Machine-learning estimates, not calculations

A nearest-neighbor pair of interstitial Cl and a vacancy on the O site in rutile GeO2 was studied in surrogate HSE06 (remark: shallow levels aren't counted), where its transition level below conduction band (+3/+1) equals 2.07 eV.
Pt on Si's site next to interstitial vanadium (V, which isn't a vacancy) in diamond cubic Si [Fd-3m] was studied in estimated HSE (remark: shallow levels aren't counted), where its double donor level (+1/+2) below Ec equals 1.1 eV.
Within ML-predicted HSE06, the Ca_Mg-N_O pair in rock-salt MgO (remark: shallow levels aren't counted) is found to have a 0/-1 transition level relative to the CBM (downward) of 3.98 eV.
Within ML-estimated HSE06, the nearest-neighbour pair of one Ti atom in place of a host Zr atom and the Ga_Zr substitutional defect in Hf0.5Zr0.5O2 in hafnia's polar orthorhombic form, with Hf and Zr in alternate (001) planes (remark: shallow levels aren't counted) is found to have a E_C − ε(+2/+1) of 5.15 eV.